Estimates from a network trained on simulations for real and hypothetical materials (not calculations):

| Compound | Functional | Remark | Work per unit area to separate the interface into two free surfaces [J m-2] |
|---|---|---|---|
| In(110) (I4/mmm)/NaInS₂(101̄4) (R3̄m) | ML-r²SCAN+rVV10 | this method failed a lab check | 0.47 |